According to ML-r²SCAN+rVV10, glassy Nb0.93P0.07O2.5 (remark: a learned potential made the glass) has a formation energy per atom (E_form) of -2.80 eV atom⁻¹.
At the ML-r²SCAN+rVV10 level, glassy Si0.67P0.16Ti0.11B0.06O2.05 (remark: a learned potential made the glass) shows a density (d) of 2.34 g cm⁻³.
According to ML-r²SCAN, SrLa2Ni4As4 in No. 47 has a compression modulus of 95 GPa.
According to an ML model of a dielectric-dependent hybrid + spin-orbit coupling, the PbSnO3/BaTiO3 heterojunction on YSc0.25In0.75O3(001) (remark: this method failed a lab check) has a valence band offset Ev(PbSnO3) − Ev(BaTiO3) of 0.20 eV.
At the ML model of the study of adsorption in HSE06 (starting from r²SCAN+rVV10's structures) level, the (01-11) surface of Pd5C3Bi in No. 164 shows an adsorption energy E_ads of O at the HSE06 level of 0.95 eV.
According to ML-r²SCAN+rVV10, CoIrS4 in P21/c has an average linear thermal expansion coefficient at 300 K of 7.9 10⁻⁶/K.
At the ML model of the study of adsorption in HSE06+D4 (starting from r²SCAN+rVV10's structures) level, the (12-32) surface of La2Nb2B3 in No. 146 shows a ΔE_ads of S (HSE06-D4) of -3.83 eV.
At the ML-r²SCAN+U+rVV10 and HSE06 level, CrO(SeO3)·H2O in No. 2 shows an optical dielectric constant of 3.21.
According to ML-r²SCAN, SrRuC3 in No. 10 has a shear modulus μ of 50 GPa.
According to an ML model of the study of a defect (r²SCAN+rVV10, against HSE06's band edges), interstitial B in MgHg2Cd2Se5 in I-4m2 (remark: further charges may be stable) has a formation energy of the defect with the Fermi level at mid-gap, under growth conditions that favour it of 1.51 eV.
At the ML-r²SCAN+rVV10 level, a-ZrO2–CaO–P2O5 (70.8 mol% ZrO2, 26.7 mol% CaO, 2.6 mol% P2O5) (remark: a learned potential made the glass) shows an elastic modulus of 112 GPa.
According to ML-r²SCAN, the (101) surface of BaSb2Te4 in No. 62 has an IP of 4.89 eV.
According to ML-r²SCAN+rVV10 with HSE06 band edges, the LaRh(111)/Mg3P2(110) interface (remark: this method failed a lab check) has an Ec − EF at the interface of 0.34 eV.
According to ML-r²SCAN+U, the (11-20) surface of SrMgMo3O8 in No. 186 has an IP of 5.23 eV.
According to ML-r²SCAN, Mg5Ir4Sn in No. 12 has a ρ(300 K) of 14.7 uOhm cm.
According to ML-r²SCAN+rVV10 with HSE06 band edges, the MgCu2(111)/SrTiO3(100) interface (remark: this method failed a lab check) has an Ec − EF at the interface of 0.15 eV.
According to ML-r²SCAN, U2Pt2Sn in No. 136 has a ρ(300 K) of 105 uOhm cm.
At the ML-r²SCAN+rVV10 with HSE06 band edges level, the TiN(100)/SrZrN2(10-14) interface (remark: this method failed a lab check) shows an Ec − EF at the interface of -0.31 eV.
At the ML-HSE06 + spin-orbit coupling level, the InxGa1−xN (x = 0.1875)/InxGa1−xN (x = 0.125) heterojunction on Al0.125Ga0.875N(10−10) (remark: this method failed a lab check) shows a conduction band offset Ec(In0.125Ga0.875N) − Ec(In0.1875Ga0.8125N) of 0.16 eV.
According to ML-r²SCAN, PuGe2 in No. 15 has a ρ(300 K) of 111 uOhm cm.
According to ML-r²SCAN+rVV10, monolayer PbI2 on ZrN(100) has an unrelaxed W_sep of 1.53 J m⁻².
According to ML-r²SCAN, Pt and Al on each other's sites in PtAlCrO6 in P42nm (charge: 0) has a formation energy of a close antisite pair of 0.66 eV.
At the ML-HSE06 + spin-orbit coupling level, the GaSb/InxAl1−xAs (x = 0.0625) heterojunction on InP(001) (remark: this method failed a lab check) shows a valence band offset Ev(GaSb) − Ev(In0.0625Al0.9375As) of 1.26 eV.
According to ML-HSE, Sr4FeRh2O9 in No. 150 has an optical dielectric constant of 5.24.
At the ML-G0W0 with spin-orbit coupling level, Ra2SnSe4 in P1 shows an estimated bandgap energy of 3.09 eV.
At the ML-HSE06 + spin-orbit coupling level, the GaAs/AlAs1−xSbx (x = 0.125) heterojunction on InP(001) (remark: this method failed a lab check) shows a valence band offset Ev(GaAs) − Ev(AlAs0.875Sb0.125) of 0.44 eV.
At the ML model of the study of a defect (r²SCAN, against HSE06's band edges) level, H at an interstitial site (H_i) in Cu4NiSi2S7 in No. 1 (remark: further charges may be stable) shows a formation energy of the defect with the Fermi level at mid-gap, under growth conditions that favour it of 1.56 eV.
According to ML-r²SCAN+rVV10 with HSE06 band edges, P63/mmc MoS2(0001) on P-4m2 AlInP2(001) [zincblende (100)] has a valence band offset Ev(MoS2) − Ev(AlInP2) of -0.55 eV.
According to ML-r²SCAN+rVV10, BiSb4As2P in No. 1 has a compression modulus of 34.2 GPa.
At the ML-HSE06 + spin-orbit coupling level, In0.75Al0.25As/InP0.8125Sb0.1875 on In0.125Ga0.875As(001) (remark: this method failed a lab check) shows a valence band offset Ev(In0.75Al0.25As) − Ev(InP0.8125Sb0.1875) of -0.11 eV.
According to ML-r²SCAN, Li2HgCl4 in No. 74 has an ε∞ (r2SCAN) of 3.24.
According to ML-r²SCAN, the (100) surface of Sr2CaGe2O7 in No. 113 (from the bulk band edges) has an IP of 7.23 eV.